| formula | symmetry | system | functional | remark | result |
|---|---|---|---|---|---|
| Ge covered by amorphous La$_{0.8}$Al$_{0.2}$O$_{1.29}$N$_{0.14}$ | - | - | ML-r²SCAN with hybrid band edges | a learned potential made the glass; this method failed a lab check | electron barrier 2.39 eV |
| glassy Ta$_{2}$O$_{5}$–MgO (62.6 mol% Ta$_{2}$O$_{5}$, 37.4 mol% MgO) | - | - | ML-HSE06 | a learned potential made the glass | predicted gap with tail states 4.66 eV |
| Li4Er3LuSe8 | P21/c | - | ML-r2SCAN | - | static dielectric constant 18.8 |
| Cu | P63/mmc | dilute Se solute | ML-r2SCAN | - | heat of solution from its element 0.63 eV |
| nickel manganese oxide (NiMn$_{2}$O$_{4}$) | #10 | (001) face | ML-r²SCAN+U | - | ionization energy 4.95 eV |
| amorphous As65Sn18Zn17 oxide | - | - | ML-r²SCAN+rVV10 | a learned potential made the glass | density 4.74 g/cm³ |
| WRhIr$_{2}$ intermetallic | #38 | - | ML-r2SCAN | - | formation energy -0.32 eV/atom |
| Ba0.5Pb0.5Hf0.25Ti0.75O3/PbSn0.25Ti0.75O3 on CaSnO3(001) | - | - | an ML model of a dielectric-dependent hybrid + spin-orbit coupling | this method failed a lab check | hole barrier from the first layer into the second -0.28 eV |